Machine-learning estimates, not calculations

crystal  space group  case  method  remark  result
bixbyite indium sesquioxide  Ia-3, cubic  complex formed by Sn incorporated on the In sublattice and As incorporated on the In sublattice  ML-estimated hybrid DFT (HSE06)  -  E<sub>b</sub> (E<sub>F</sub> at midgap, isolated defects minus complex) -0.56 eV
2H-WSe2  P63/mmc  Mg on W's site next to Te on Se's site  ML-predicted hybrid DFT (HSE06)  shallow levels aren't counted  (2-/3-) triple acceptor level above the valence band 1.1 eV
zincblende boron monoarsenide  -  interstitial Pd (Pd<sub>i</sub>) diffusion, singly positive  ML-hybrid DFT (HSE06)  -  migration barrier 1.11 eV
HfSiO4  I41/amd  As on Hf's site next to N on O's site  estimated hybrid DFT (HSE06)  -  E<sub>b</sub> (As<sub>Hf</sub> (q = +1) + N<sub>O</sub> (q = +5) → (As<sub>Hf</sub>–N<sub>O</sub>) (q = +6), isolated defects minus complex) -0.93 eV
monoclinic hafnium dioxide  P2<sub>1</sub>/c, monoclinic  complex formed by vanadium in an interstitial position and Lu incorporated on the Hf sublattice  surrogate hybrid DFT (HSE06)  shallow levels aren't counted  (+/0) donor level below the conduction band 2.17 eV
monoclinic zirconium oxide  P2<sub>1</sub>/c, monoclinic  complex formed by Y incorporated on the Zr sublattice and Fe incorporated on the Zr sublattice  surrogate hybrid DFT (HSE06)  -  E<sub>b</sub> (E<sub>F</sub> at midgap, isolated defects minus complex) -0.08 eV
bixbyite scandium(III) oxide  -  complex formed by Zr incorporated on the Sc sublattice and As incorporated on the Sc sublattice  surrogate hybrid DFT (HSE06)  -  E<sub>b</sub> (As<sub>Sc</sub> (q = 0) + Zr<sub>Sc</sub> (q = +1) → (As<sub>Sc</sub>–Zr<sub>Sc</sub>) (q = +1), isolated defects minus complex) 0.29 eV
α-quartz silicon(IV) oxide  -  complex formed by Li in an interstitial position and C incorporated on the O sublattice  ML-predicted hybrid DFT (HSE06)  -  E<sub>b</sub> (C<sub>O</sub> (q = -2) + Li<sub>i</sub> (q = +1) → (C<sub>O</sub>–Li<sub>i</sub>) (q = -1), isolated defects minus complex) 3.11 eV